{"compound": "MgAlO(BO3)", "space_group": "#12", "system": "neutral oxygen-site vacancy (VO), O-rich", "method": "ML-r2SCAN meta-GGA", "formation enthalpy [eV]": 6.36}
{"compound": "PbHfO4", "space_group": "P2/c", "system": "neutral O vacancy, O-rich", "method": "ML-r2SCAN meta-GGA", "formation enthalpy [eV]": 2.36}